Neural-network predictions (not simulated directly).

Task: estimate the ML-DFT (r2SCAN) result for Cr5Pt7Zn4 (space group No. 215).
Answer: formation energy -0.43 eV per atom

Q: What does ML-DFT (r2SCAN) give for KYMg6Se4S4 (space group No. 164)?
A: The formation energy is -1.70 eV per atom.

Task: estimate the ML-DFT (r2SCAN) result for CaLa2Yb2Mg3 (space group P4/mmm).
Answer: formation energy -0.07 eV per atom

Task: estimate the ML-DFT (r2SCAN) result for KMg2Ni2Sn2 (space group No. 166).
Answer: formation energy -0.21 eV per atom